Estimated by a model fitted to DFT

| compound | theory | remark | W_sep [J m-2] |
|---|---|---|---|
| cubic AuZn(100)/trigonal Ta2C(01-11) | ML-estimated r2SCAN+rVV10 | - | 3.09 |
| cubic BaMoO3(111)/orthorhombic RuP2(010) | ML-estimated r2SCAN+rVV10 | this method failed a lab check: work of separation | 2.85 |
| Ce(001) deposited on zircon-type YVO4(110) | ML-estimated r2SCAN+rVV10 | this method failed a lab check: a work of adhesion's change between two substrates | 1.71 |
| rhombohedral Ba3Nb2O8(01-12)/rhombohedral Ba3As2O8(01-12) | ML-estimated r2SCAN+rVV10 | - | 1.66 |
| orthorhombic Rh2S3(010)/cubic PbS(110) | ML-estimated r2SCAN+rVV10 | - | 0.81 |
| hexagonal SrAg5(11-21)/pyroxene-type BiGaO3(010) | ML-estimated r2SCAN+rVV10 | this method failed a lab check: work of separation | 1.13 |
| P4/nmm ZrSiSe(001) on Fm-3m BaF2(111) | ML-estimated r2SCAN+rVV10 | this method failed a lab check: work of separation | 0.42 |
| NaCl-type ThGe(100)/tetragonal GeO2(100) | ML-estimated r2SCAN+rVV10 | this method failed a lab check: work of separation | 1.97 |
| CsCl-type PrCd(110)/rhombohedral Ti2O3(01-12) | ML-estimated r2SCAN+rVV10 | - | 1.66 |
| cubic MgAl2O4(110)/hexagonal BaNiO3(11-20) | ML-estimated r2SCAN+rVV10 | - | 1.19 |
| Pb(111) deposited on TiAl-terminated antiperovskite-type Ti3AlN(111) | ML-estimated r2SCAN+rVV10 | this method has passed no lab check, and failed one on pairs that react | 2.08 |
| trigonal BiPO4(0001)/trigonal SnS2(0001) | ML-estimated r2SCAN+rVV10 | - | 0.18 |